ML estimates for possibly hypothetical materials (not calculations).

Calculations on triclinic Y3In5HgGeN10 in #2 with an ML model of an optimally tuned hybrid with spin-orbit coupling yield a predicted energy band gap of 1.54 eV.